Within ML-DFT (PBEsol), orthorhombic Cr$_3$B$_4$ (space group Immm) is found to have an estimated band gap of 0.00 eV. YCo6Zn6 (space group Immm) was studied in ML-r2SCAN meta-GGA, where its estimated band gap equals 0.00 eV. trigonal Ca$_2$MgTaO$_6$ (space group P3$_2$21) was studied in ML-r²SCAN+U, where its estimated band gap equals 0.00 eV. Within ML-r²SCAN+rVV10, orthorhombic gallium(III) telluride (Ga$_2$Te$_3$) (space group Cmc2$_1$) is found to have an estimated band gap of 0.80 eV.